# Neural-network predictions for possibly hypothetical materials

Nd3NO3(010) surface (Pnma) / ML-r2SCAN+rVV10 (remark: 4f levels left out) / IP 3.6 eV
Se6NiSb2(210) surface (P4/mbm) / ML-RPBE / RPBE-calculated adsorption energy E_ads for CO -0.3 eV